Machine-learning estimates, not calculations

surrogate r²SCAN+rVV10 gives BaTe (100) on tetragonal HfO$_2$ (001) an ideal work of separation of 0.86 J/m². surrogate r²SCAN+rVV10 gives Ag (111) bonded to B$_2$O$_3$ (01$\bar{1}$1) (remark: this method failed a lab check: a work of adhesion's change between two substrates) an ideal work of separation of 0.34 J/m². surrogate r²SCAN+rVV10 predicts that Ni$_3$Si (100) on Ti (0001) has an ideal work of separation of 5.77 J/m². surrogate r²SCAN+rVV10 gives LaTe (100) on AuZn (100) an ideal work of separation of 1.86 J/m². surrogate r²SCAN+rVV10 gives ScB$_{12}$ (111) on YNi$_2$ (111) an ideal work of separation of 5.23 J/m². surrogate r²SCAN+rVV10 predicts that fcc Co (111) on Ga$_4$GeO$_8$ (20$\bar{1}$) (remark: this method failed a lab check: work of separation) has an ideal work of separation of 0.67 J/m². surrogate r²SCAN+rVV10 gives Co (0001) bonded to ZrSi (111) (remark: this method has passed no lab check, and failed one on pairs that react) an ideal work of separation of 3.51 J/m². surrogate r²SCAN+rVV10 gives TmTl (110) on KPrS$_2$ (10$\bar{1}$4) (remark: this method failed a lab check: work of separation) an ideal work of separation of 0.82 J/m². surrogate r²SCAN+rVV10 gives Ibam SiSe2(110) on Ima2 Sr2In2O5(100) an ideal work of separation of 0.55 J/m². surrogate r²SCAN+rVV10 predicts that Ni$_3$Si (111) on Ti$_2$AlC (0001) has an ideal work of separation of 5.04 J/m². surrogate r²SCAN+rVV10 predicts that Pd$_7$Se$_2$ (10$\bar{1}$) on CoPt (100) has an ideal work of separation of 3.5 J/m². surrogate r²SCAN+rVV10 gives Co(0001) on LaInO3(010) (orthorhombic perovskite structure) (remark: this method failed a lab check: a work of adhesion's change between two substrates) an ideal work of separation of 2.1 J/m². surrogate r²SCAN+rVV10 gives ScF$_3$ (110) on cubic GaN (110) an ideal work of separation of 1.49 J/m². surrogate r²SCAN+rVV10 predicts that TaMoN (001) on KF (100) (remark: this method failed a lab check: work of separation) has an ideal work of separation of 0.52 J/m². surrogate r²SCAN+rVV10 gives Pm-3n Mo3Ge(111) on P6/mmm AlB2(0001) an ideal work of separation of 4.08 J/m². surrogate r²SCAN+rVV10 predicts that NbP (001) on Mo$_2$GaC (10$\bar{1}$2) has an ideal work of separation of 4.22 J/m².